A fitted model's guesses

[ML-B3LYP] AlO32RbTi15 (Pmm2) (remark: without LO-TO splitting): top optical phonon = 964 cm⁻¹
[ML-r2SCANh] BaGe2O6Zn (R-3): electronic permittivity = 3.31
[ML-r2SCAN+rVV10 with HSE06 band edges] TiN(001) on CaZrO3(001) (orthorhombic perovskite structure): electron barrier = 1.17 eV
[ML-r2SCAN+D4] K2AuAsS4 (C2/c): energy of formation = -0.73 eV per atom
[ML-r2SCAN meta-GGA] BiKPt (P2_1/m), (010) surface: adsorption energy of H by r2SCAN = -0.33 eV
[ML-r2SCAN meta-GGA] lanthanum metal (P6_3/mmc), dilute Hf dopant: heat of solution from its element = 0.80 eV
[ML-r2SCAN+rVV10 with HSE06 band edges] Tl(0001)–monolayer MoSe2 interface (remark: this method failed a lab check): electron barrier = 0.36 eV
[ML-r2SCAN meta-GGA] IrMg2O6Zr (Imma): mean electron mass = 4.3 electron masses
[an ML model of a dielectric-dependent hybrid + spin-orbit coupling] β-Al0.5In0.5GaO3/β-Al0.75Ga1.25O3 on β-Al0.5In0.5GaO3(001) (remark: this method failed a lab check): electron barrier from the first layer into the second = 0.49 eV
[ML-DFT (PBEsol)] HfO4Sn (Cmmm): bulk modulus = 208 GPa
[ML-r2SCAN+rVV10 with HSE06 band edges] HfSiS–monolayer ZrSe2 interface (remark: this method failed a lab check): electron barrier = 0.24 eV
[ML-r2SCAN+rVV10 with HSE06 band edges] Ag4Hf3S20Sc7Tl3 (Cc), scandium-site vacancy (VSc), in the growth that favours it most (remark: further charges may be stable): formation energy with Fermi level in mid gap = 0.66 eV